Surrogate-model predictions

estimated r2SCAN+rVV10 predicts that Pnnm OsP2 (001) on top of R-3m Ba3As2O8 (0001) has a work of separation of 0.8 J/m².
estimated r2SCAN+rVV10 predicts that Pm-3m LaMg (110) on top of Cmcm HfSi2 (021) has a work of separation of 2.4 J/m².
estimated r2SCAN+rVV10 predicts that Fd-3m Ge(100) on Pnma CaZrO3(010) has a work of separation of 1.2 J/m².
estimated r2SCAN+rVV10 gives Fm-3m Pd(111) on P-3m1 MgI2(0001) (remark: this method failed a lab check: work of separation) a work of separation of 0.6 J/m².
estimated r2SCAN+rVV10 predicts that Hf (0001)/MgO (110) (remark: this method failed a lab check: a work of adhesion's change between two substrates) has a work of separation of 2.3 J/m².
estimated r2SCAN+rVV10 predicts that Pbcn FeAl3Si2 (001) on top of Fm-3m LuS (100) has a work of separation of 1.8 J/m².
estimated r2SCAN+rVV10 gives P6_3/mmc Zr2InN (0001) on top of P6_3/mmc Tc (10-11) a work of separation of 5 J/m².
estimated r2SCAN+rVV10 predicts that R-3m RbHoSe2(0001) on F-43m GaAs(111)A has a work of separation of 0.3 J/m².